Estimates, from a fitted model

ML-estimated bandgap [eV]:
Ga0.2185Al0.64In0.13As0.0115N is 4.13
SbTe2 is 0.32
TlCuRb3S3 is 1.81
Rb3Ho1.8Bi0.2Cl9 is 4.86
GaTa4Se7.19Te0.81 is 0.07
NaInMo2O6 is 1.16
K2Ga3Cu0.9Ag0.1Se6 is 1.73
Ba2P2ZnO8 is 6.20
RbSb(SO4)2 is 4.62
Y0.796Nd0.0159Sc0.1831Eu0.005PO4 is 7.30
Sn0.9Si0.1ZrSe3 is 1.06
Cd0.92Hg0.08BrI is 3.29
Mg7Ag4S16 is 2.04
barium nitride (Ba3N2) is 0.82
scandium trihydride (ScH3) is 2.38
KEuAsO4 is 2.64